Output of a DFT surrogate (not calculations).

We ran ML-r²SCAN on N3Y4 (space group I-43m, #217) and found that its electrical resistivity at 300 K is 73 μΩ cm.
When Ir3Lu2Re (space group P63/mmc, #194) is calculated with ML-r²SCAN, the electrical resistivity at 300 K is 43.8 μΩ cm.
We ran ML-PBEsol+SOC on Na5Te (space group Pmmn, #59) and found that its electrical resistivity at 300 K is 15.8 μΩ cm.
When AgTe6W6 (space group C2/m, #12) is calculated with ML-r²SCAN, the electrical resistivity at 300 K is 182 μΩ cm.
When C2Hf2InMo (space group P63/mmc, #194) is calculated with ML-r²SCAN, the electrical resistivity at 300 K is 27.2 μΩ cm.
When BaPd5Sb2 (space group Immm) is calculated with ML-GGA-PBEsol, the electrical resistivity at 300 K is 38.5 μΩ cm.
When AlNNb3 (space group Cmcm, #63) is calculated with ML-GGA-PBEsol, the electrical resistivity at 300 K is 37.1 μΩ cm.
We ran ML-GGA-PBEsol on C2GaNb6Pd2 (space group P4/mmm, #123) and found that its electrical resistivity at 300 K is 70 μΩ cm.
When BaCu9Ga4 (space group I4/mcm, #140) is calculated with ML-r²SCAN, the electrical resistivity at 300 K is 22.5 μΩ cm.
When B2Co13Th3 (space group P6/mmm, #191) is calculated with ML-GGA-PBEsol, the electrical resistivity at 300 K is 65 μΩ cm.
When Ba7NP3 (space group Cmcm, #63) is calculated with ML-r²SCAN, the electrical resistivity at 300 K is 191 μΩ cm.
We ran ML-PBEsol+SOC on IrPd2Sc4 (space group P6/mmm, #191) and found that its electrical resistivity at 300 K is 33.0 μΩ cm.